a tetragonal CsAgO (110)/hexagonal InN (10-10) junction was studied in ML-r2SCAN+rVV10 with HSE06 band edges, where its band offset VBM(CsAgO) − VBM(InN) equals -0.65 eV.
Within ML-r2SCAN+rVV10 with HSE06 band edges, a rhombohedral NaYS₂ (0001)/rhombohedral RbIO₃ (11-20) junction, lattice match 2 is found to have a band offset VBM(NaYS₂) − VBM(RbIO₃) of 2.02 eV.
Within ML-r2SCAN+rVV10 with HSE06 band edges, a monoclinic Cu₂GeSe₃ (010)/hexagonal LiO (10-12) junction, lattice match 3 is found to have a band offset VBM(Cu₂GeSe₃) − VBM(LiO) of 1.90 eV.
a tetragonal GeO₂ (110)/tetragonal CuBSe₂ (101) junction was studied in ML-r2SCAN+rVV10 with HSE06 band edges, where its band offset VBM(GeO₂) − VBM(CuBSe₂) equals -3.20 eV.
P21/c ZnAs2(100) on Fm-3m ThO2(111), fit 3 was studied in ML-r2SCAN+rVV10 with HSE06 band edges, where its band offset VBM(ZnAs₂) − VBM(ThO₂) equals 3.35 eV.
Within ML-r2SCAN+rVV10 with HSE06 band edges, an orthorhombic InGaN₂ (100) [wurtzite (11-20)]/tetragonal XeF₂ (101) junction is found to have a band offset VBM(InGaN₂) − VBM(XeF₂) of 1.43 eV.
Within ML-r2SCAN+rVV10 with HSE06 band edges, Fm-3m Rb2TeCl6(110) on Fd-3m Si(100), fit 4 is found to have a band offset VBM(Rb₂TeCl₆) − VBM(Si) of -1.66 eV.
Within ML-r2SCAN+rVV10 with HSE06 band edges, a hexagonal CdS (10-10)/cubic PbTe (100) junction is found to have a band offset VBM(CdS) − VBM(PbTe) of -1.34 eV.
R-3m KLaO2(0001) on F-43m GaAs(100) was studied in ML-r2SCAN+rVV10 with HSE06 band edges, where its band offset VBM(KLaO₂) − VBM(GaAs) equals -0.51 eV.
an orthorhombic AlInN₂ (100) [wurtzite (11-20)]/matlockite-type PbBrF (001) junction was studied in ML-r2SCAN+rVV10 with HSE06 band edges, where its band offset VBM(AlInN₂) − VBM(PbBrF) equals 0.97 eV.
a SiO₂ (110) (I-42d)/tetragonal MnF₂ (100) junction, lattice match 2 was studied in ML-r2SCAN+rVV10 with HSE06 band edges, where its band offset VBM(SiO₂) − VBM(MnF₂) equals -2.38 eV.
Within ML-r2SCAN+rVV10 with HSE06 band edges, a trigonal SrMg₂Bi₂ (10-11)/cubic CaF₂ (110) junction is found to have a band offset VBM(SrMg₂Bi₂) − VBM(CaF₂) of 7.04 eV.
Within ML-r2SCAN+rVV10 with HSE06 band edges, a rhombohedral AlF₃ (11-20)/tetragonal Cu₂WS₄ (001) junction is found to have a band offset VBM(AlF₃) − VBM(Cu₂WS₄) of -6.54 eV.
R-3 MgPdF6(0001) on Pm-3m LaAlO3(100) was studied in ML-r2SCAN+rVV10 with HSE06 band edges, where its band offset VBM(MgPdF₆) − VBM(LaAlO₃) equals -2.29 eV.
a cubic SrTe (100)/orthorhombic P₂O₅ (100) junction was studied in ML-r2SCAN+rVV10 with HSE06 band edges, where its band offset VBM(SrTe) − VBM(P₂O₅) equals 6.53 eV.
a cubic Cu₃VS₄ (110)/cubic BAs (111)A junction, lattice match 2 was studied in ML-r2SCAN+rVV10 with HSE06 band edges, where its band offset VBM(Cu₃VS₄) − VBM(BAs) equals -0.87 eV.